## ZnAs2 in P43212, Sc on As's site
ML-HSE results
remark: further charges may be stable
(+1/0) donor level above the valence band: 0.53 eV

## junction between Ge0.875Si0.125 and gallium antimonide, coherently strained to (110)-oriented GaAs
ML-HSE06 + spin-orbit coupling results
remark: this method failed a lab check
band offset CBM(second layer) − CBM(first layer): -0.02 eV

## Sr2Nb2In3N5 in Pnma
ML-r²SCAN results
predicted band-gap energy: 0.00 eV

## amorphous Ga0.6Ta0.4O1.9 on GaN
ML-r²SCAN with hybrid band edges results
remark: a learned potential made the glass; this method failed a lab check
conduction-edge offset (insulator minus the semiconductor): 1.47 eV

## AgPbO3 in C2/c
ML-r²SCAN and HSE06 results
electronic dielectric constant: 8.4

## tantalum disilicide/β-Ga2O3 (-201) stack
ML-r²SCAN with HSE06 band edges results
remark: this method failed a lab check
n-type Schottky barrier height: -0.01 eV

## Ge2P2S6 in R-3
ML-r²SCAN+rVV10 results
K_0: 22.3 GPa

## VPdAs in Pnma
ML-r²SCAN results
predicted band-gap energy: 0.00 eV

## PrTa2Si2C (103) in P4/mmm
ML-GGA-PBEsol results
work function φ: 3.90 eV

## AgMg2GaS4 in I-42m, Ho-on-Mg substitution
ML-DD-RSH-CAM results
remark: further charges may be stable; 4f levels left out
(+1/0) donor level above the valence band: 3.78 eV

## GaBH3N3 in Cmc21
ML-r²SCAN results
electronic dielectric constant: 3.36

## AgSbGa2Te4 in I-4
ML-r²SCAN+rVV10 results
average linear thermal expansion coefficient at 300 K: 8.2 ppm/°C

## CeSi2 (112) in I41/amd
ML-RPBE results
ΔE_S (RPBE): -1.55 eV

## Cu4SiBi in C2/c
ML-r²SCAN results
E_form: 0.08 eV atom⁻¹

## KIrIO6 in Pmc21
ML-r²SCAN results
electronic dielectric constant: 6.23

## Ta0.34Al0.34Ga0.32Ox glass
ML-r²SCAN+rVV10 results
remark: a learned potential made the glass
Young's modulus (Y): 108 GPa

## PbF2 in P42/mnm
ML-r²SCAN results
G: 11.6 GPa

## rhombohedral NdAlO3, H interstitial
an ML model of the study of a defect (r²SCAN, against HSE06's band edges, with one trapped carrier's self-interaction removed) results
remark: further charges may be stable
defect formation energy at mid-gap under the most favorable growth conditions: 2.03 eV

## GdMgScO4 in Pnma, (011) surface, from the bulk band edges
ML-HSE results
ionization energy: 6.14 eV

## Sr3AgNbS6 in R-3c
ML-r²SCAN+rVV10 results
K_0: 58 GPa

## erbium dihydride/diamond (110) stack
ML-r²SCAN results
specific interfacial energy: 3.54 J m-2

## TaMoB in Fmmm
ML-r²SCAN results
E_form: -0.53 eV atom⁻¹

## Mg7Ga3Sb3S7 in Pmm2
ML-r²SCAN+rVV10 results
m_e*: 0.241 m_0

## Se0.61As0.29Sb0.1 glass
ML-HSE results
remark: a learned potential made the glass
predicted band gap E_g excluding band-tail states: 2.07 eV

## Ca2GeS4 in Pnma
ML-HSE results
E_form: -1.54 eV atom⁻¹

## junction between gallium antimonide and Al0.3125Ga0.6875As0.4375P0.5625, coherently strained to (110)-oriented InP
ML-HSE06 + spin-orbit coupling results
remark: this method failed a lab check
band offset CBM(second layer) − CBM(first layer): -0.22 eV

## Re(0001) on ZrC(001) (rock salt structure)
ML-r²SCAN+rVV10 results
remark: this method failed a lab check
work of separation (WoS): 3.39 J m-2

## ML platinum disulfide in contact with niobium diselenide
ML-r²SCAN+rVV10 results
rigid work of separation: 0.31 J m-2

## junction between In0.4375Al0.1875Ga0.375P and In0.125Ga0.875As0.6875Sb0.3125, coherently strained to (001)-oriented Al0.6875Ga0.3125As
ML-HSE06 + spin-orbit coupling results
remark: this method failed a lab check
band offset CBM(second layer) − CBM(first layer): -0.34 eV

## rhodium ditelluride/F-terminated diamond (110) stack
ML-r²SCAN results
specific interfacial energy: -3.91 J m-2

## SrGe2P2 in P42mc, 300 K
ML-r²SCAN results
κ_L (isotopically pure): 1.60 W/m·K

## Mg3Rh4Ag in I4/mmm
ML-r²SCAN results
Drude plasma frequency: 5.62 eV